To the reader: each result here is what a machine-learned model estimates the named functional would give, not a calculation or measurement. Some random noise has been added.

Applied to the Ru–Pt complex (Ru_i–Pt_Si) in zinc-blende SiGe (compositionally ordered alloy), ML-HSE06 gives the E_b (> 0 is attractive) for neutral pair from neutral constituents as 1.4 eV.
For the defect in Ge (germanium) made by adding an extra platinum atom between lattice sites to the vacancy-dopant cluster P4V, the ML-HSE06 trap binding energy (last interstitial only, all species neutral, positive if trapped) is 3.9 eV.
When zinc substituting for Si sitting between the BeAu (relaxed from COD 1510595) film and the Si(100) surface (remark: an idealized interface) is treated with ML-r²SCAN, the interface segregation energy (lowest-energy interface site minus semiconductor bulk site) is -1.6 eV.
For reference, the ML-r2SCAN+rVV10 interfacial work of separation for Sc₂O₃(110) (bixbyite structure) coated with Bi(0001), with a sheet density of 5.1e14 boron atoms per cm² at the boundary (remark: this method failed a lab check: a work of adhesion's change between two substrates) is 0.5 J m-2.
The ML-r²SCAN number for the work of separation after relaxation of the interface between Ni(111) and Al₂O₃(100) (β-gallia structure) containing sulfur impurities at 1.0e15 cm⁻² (remark: not checked against measurements) is about 0.1 J m-2.
Next is S on O's site next to interstitial Li in α-Al2O3 (R-3c), where ML-HSE06 puts the binding energy (positive if they attract) (between neutral defects) at -0.21 eV.
For the E_bind (positive means attraction) for neutral pair from neutral constituents for the (Mn_i + Au_i) complex in cubic cadmium(II) telluride, the ML-HSE06 value is 1.5 eV.
Using ML-HSE06, we find that the binding energy (positive if they attract) (between neutral defects) for the Re-La pair (Re(Si)–La(Si)) in Si-I is about 2.77 eV.
Within ML-HSE06, the binding energy of the complex (energy released on pairing) for neutral defects for the Bi_O–Zn_Sc center in cubic scandium sesquioxide (Ia-3) comes to 2.2 eV.
The table lists the ML-HSE06 attachment energy (one extra neutral interstitial joining a neutral cluster, positive if bound) for the Ni_i defect attached to a complex of one vacancy and two B on adjoining lattice sites in diamond cubic Si (Fd-3m) as 3.1 eV.
Here the bulk-to-interface segregation energy for a single nitrogen atom replacing Ge at the interface of LaCu₂ (relaxed from COD 1524225) on Ge(110) (remark: an idealized interface) is given by ML-r²SCAN as -1.7 eV.
Note on a chlorine–beryllium defect pair (Cl_O–Be_Al) in rhombohedral LaAlO3 (R-3c): binding energy of the complex for neutral defects (positive = bound) with ML-HSE06 is about 5.30 eV.
Going by ML-HSE06, the binding energy (positive if they attract) (between neutral defects) for a H–La defect pair ($\mathrm{H_{i}}$–$\mathrm{La_{Si}}$) in Si-I should be 2.20 eV.
In ML-r²SCAN, the segregation energy (final minus initial energy as the dopant leaves the semiconductor interior for the best interface site) associated with boron at a site normally held by Si in the interfacial region of Yb₃Ge₅ (AlB2 type with ordered vacancies)/Si(111) (remark: an idealized interface) is -0.9 eV.
For a system consisting of a defect pair of hydrogen on the phosphorus site and gold at an interstitial site in ZB InP, the ML-HSE06 binding energy (positive if they attract) (between neutral defects) is 2.0 eV.
